Surrogate-model predictions

Compound; Space group; Case; Functional; Result
SiC; -; O(i) [+2], 4H; surrogate r2SCAN; kinetic barrier to long-range diffusion 2.94 eV
HfO2; Pca21; migration of interstitial gold, polar orthorhombic, charge +1; estimated r2SCAN; migration enthalpy 1.2 eV
CaF2; Fm-3m; substitutional B on the Ca sublattice diffusing with a Ca vacancy, q = -1, fluorite-type; ML-HSE06; long-range migration barrier 1.5 eV